Neural-network predictions

Compound, Space group, Case, Method, Work function [eV]
cubic Ag2TiAl, Fm-3m, (331) slab, ML-r²SCAN, 4.29